Estimates for ideal, clean interfaces

ML-estimated r2SCAN+rVV10 gives P6₃/mmc Nb₄AlC₃(0001) on Fm3̄m TaN(100) a work of separation of 3.54 J/m². ML-estimated r2SCAN+rVV10 predicts that Pm-3n W(110) on Pnma ScAlO3(001) (remark: this method failed a lab check: work of separation) has a work of separation of 2.53 J/m². ML-estimated r2SCAN+rVV10 predicts that Cu(111) on Y2Si2O7(110) (thortveitite structure) (remark: this method failed a lab check: a work of adhesion's change between two substrates) has a work of separation of 0.96 J/m². ML-estimated r2SCAN+rVV10 gives Pnma Ni₂Si(101) on Immm Li₂PdO₂(011) (remark: this method failed a lab check: work of separation) a work of separation of 1.11 J/m². ML-estimated r2SCAN+rVV10 predicts that Fm3̄m Pt(100) on P3̄1m BaSb₂O₆(101̄2) (remark: this method failed a lab check: work of separation) has a work of separation of 1.55 J/m². ML-estimated r2SCAN+rVV10 predicts that Pm3̄m PrCd(111) on Pnma YScO₃(110) (remark: this method failed a lab check: work of separation) has a work of separation of 1.75 J/m². ML-estimated r2SCAN+rVV10 predicts that Fd3̄m MgCu₂(110) on Pnnm Pd₂B(110) has a work of separation of 3.12 J/m². ML-estimated r2SCAN+rVV10 gives I4/mmm ZrH₂(101) on Pm3̄m ScAl₃(110) a work of separation of 2.07 J/m². ML-estimated r2SCAN+rVV10 gives R3̄ Mo₃Te₄(101̄1) on Im3̄m Mo(100) a work of separation of 2.76 J/m². ML-estimated r2SCAN+rVV10 gives P63/mmc Be(10-10) on P63mc InN(0001)A (remark: this method failed a lab check: work of separation) a work of separation of 3.12 J/m². ML-estimated r2SCAN+rVV10 gives P6₃/mmc Co(101̄0) on Cmcm HfSi₂(021) a work of separation of 3.79 J/m². ML-estimated r2SCAN+rVV10 gives Pm3̄m TbZn(110) on P6₃/mcm Zr₅Ge₃(101̄0) a work of separation of 2.74 J/m².